Predictions of a model fitted to DFT (not simulated directly).

When Rh2Ge/silicon (110) is calculated with ML-DFT (r2SCAN), the interfacial energy σ is -0.82 J m⁻².
We ran an ML model of the study of adsorption in HSE06+D4 (starting from r2SCAN's structures) on the (110) surface of Ti4C (C2/m) and found that its energy of adsorption of oxygen from D4-corrected HSE06 is -3.60 eV.
When the (001) facet of Mg3In2GaAs3Se3 (Pm) is calculated with ML-r2SCAN+rVV10, the ionization potential (IP) is 5.48 eV.
We ran ML-DFT (r2SCAN) on zirconia covered by Sb3Cd (remark: a learned potential made the glass; this method failed a lab check) and found that its effective gate work function φm,eff is 4.39 eV.
When CsZn2(ScS3)Cl2 (R32) is calculated with ML-hybrid DFT (HSE06), the ε_inf is 3.70.
When a molybdenum (111) contact to 1L WSi2N4 is calculated with ML-r2SCAN+rVV10 with HSE06 band edges (remark: this method failed a lab check), the Schottky barrier Φn is 0.26 eV.
We ran ML-r2SCAN+U on MgSiO3 (P21/c) and found that its direction-averaged coefficient of linear thermal expansion (CLTE) at 300 K is 8.3 ×10⁻⁶ K⁻¹.
We ran ML-DFT (r2SCAN) on amorphous Ge50Zr30Hf12Si8 oxide (remark: a learned potential made the glass) and found that its static relative permittivity is 11.4.
When hafnium silicate covered by crystalline copper is calculated with ML-DFT (r2SCAN) (remark: a learned potential made the glass), the unrelaxed W_sep is 0.44 J m⁻².
When potassium (110)/sodium chloride (110) is calculated with ML-r2SCAN+rVV10 with HSE06 band edges, the Schottky barrier Φn is 0.96 eV.
When amorphous Si50Ge22Se28 is calculated with ML-r2SCAN+rVV10 (remark: a learned potential made the glass), the formation energy relative to the pure elements is -0.03 eV per atom.
We ran ML-HSE06 + spin-orbit coupling on the Cd0.4375Zn0.5625S/AlP0.75As0.25 heterojunction, (001) orientation, at the in-plane lattice constant of GaAs (remark: this method failed a lab check) and found that its Ec(AlAs0.25P0.75) - Ec(Zn0.5625Cd0.4375S) is 0.11 eV.
When Ca2NiRhGa (Imm2) is calculated with ML-DFT (r2SCAN), the ΔEf is -0.50 eV per atom.
We ran ML-DFT (r2SCAN) on the (100) surface of RaMn2P2Se8S (P-1) and found that its specific surface energy is 0.21 J m⁻².
When Fe6ZnScN2 (Fm-3m) is calculated with ML-r2SCAN+rVV10, the bulk modulus K is 181 GPa.
When Ga3Fe4Mo3Au4 (R3m) is calculated with ML-DFT (r2SCAN), the bulk modulus K is 153 GPa.
We ran an ML model of a dielectric-dependent hybrid + spin-orbit coupling on the strontium titanate/YLu0.25Ga0.75O3 heterojunction, (001) orientation, at the in-plane lattice constant of KTaO3 (remark: this method failed a lab check) and found that its Ev(SrTiO3) - Ev(YGa0.75Lu0.25O3) is 0.25 eV.
When Ir2Si/InGaP2 (110) is calculated with ML-r2SCAN with HSE06 band edges (remark: this method failed a lab check), the Schottky barrier Φn is 0.78 eV.
We ran ML-DFT (r2SCAN) on Ag4Se2Cl5 (P-1) and found that its ΔEf is -0.49 eV per atom.
When Ni3BeB (Im-3) is calculated with ML-DFT (r2SCAN), the ρ(300 K) is 21.9 μΩ-cm.
When amorphous Zn0.5Al0.39Mg0.08Ga0.03O1.21 is calculated with ML-DFT (r2SCAN) (remark: a learned potential made the glass), the static relative permittivity is 10.3.
When V6TcMo (P4/mmm) is calculated with ML-DFT (r2SCAN), the ΔEf is -0.15 eV per atom.
When V6Mo5Sn (Immm) is calculated with ML-DFT (r2SCAN), the ΔEf is -0.10 eV per atom.
When the point defect Vac(Te)× in Bi2Te2Se (P222) (Te-rich growth conditions) is calculated with ML-r2SCAN+rVV10, the E_f is 1.65 eV.